Q: What does ML-r2SCAN+rVV10 with HSE06 band edges give for an Al(110) contact to SnO monolayer (remark: this method failed a lab check)?
A: The barrier height ΦBn is 1.63 eV.